Rough figures, taken from calculations and perturbed at random.

Density functional theory with approximate r²SCAN puts the grain boundary segregation free energy for Ta in the Ag matrix (T = 500 K) at about 0.09 eV.
Note that the approximate r²SCAN grain boundary segregation free energy for Os in the Mo matrix (T = 400 K) is -1.0 eV.
Within approximate r²SCAN, the grain boundary segregation free energy for Nb in the Ta matrix (T = 900 K) comes to about -0.30 eV.
Estimated grain boundary segregation free energy for Ni in Ag at 800 K (approximate r²SCAN): -0.06 eV.
Turning to Sn in the Co matrix (T = 400 K), the approximate r²SCAN grain boundary segregation free energy amounts to -0.66 eV.
Q: What is the approximate r²SCAN grain boundary segregation free energy for Ca in the Ru matrix (T = 600 K)? A: about -0.60 eV.
As for Se in the Ru matrix (T = 550 K), the grain boundary segregation free energy with approximate r²SCAN comes out at -1.48 eV.
Next is Ru in the Au matrix (T = 750 K), where approximate r²SCAN puts the grain boundary segregation free energy at 0.0 eV.
According to approximate r²SCAN, the grain boundary segregation free energy for N in the Cu matrix (T = 500 K) equals about -0.82 eV.
Density functional theory with approximate r²SCAN puts the grain boundary segregation free energy for La in the Cu matrix (T = 900 K) at about -1.75 eV.
The value we adopt for the approximate r²SCAN grain boundary segregation free energy of Al in the Ru matrix (T = 600 K) is about -0.39 eV.
Q: What is the approximate r²SCAN grain boundary segregation free energy for Li in the Mo matrix (T = 600 K)? A: -0.28 eV.
The approximate r²SCAN result for the grain boundary segregation free energy of Na in the Pt matrix (T = 550 K) is -0.21 eV.
For Cl in the Au matrix (T = 400 K), the grain boundary segregation free energy at the approximate r²SCAN level of theory is -0.51 eV.
Approximate r²SCAN | Co in the Mo matrix (T = 700 K) | grain boundary segregation free energy | -0.88 eV
Entry for Ca in the Mo matrix (T = 550 K): approximate r²SCAN grain boundary segregation free energy = -1.5 eV.
The approximate r²SCAN value of the grain boundary segregation free energy for Nb in the Cu matrix (T = 500 K) is about -0.6 eV.
